Machine-learning estimates, not calculations

The Mo_C–Sb_C center in cubic diamond (C) was studied in ML-DFT-HSE06, where its binding energy Eb (Mo_C (q = +2) + Sb_C (q = +1) ⇌ (Mo_C-Sb_C) (q = +3), isolated defects minus complex) equals -2.6 eV.

Within ML-DFT-HSE06, the Mo_Si–Te_Si center in diamond cubic Si (Fd-3m) is found to have a binding energy Eb (neutral pair from neutral constituents, isolated defects minus complex) of 1.1 eV.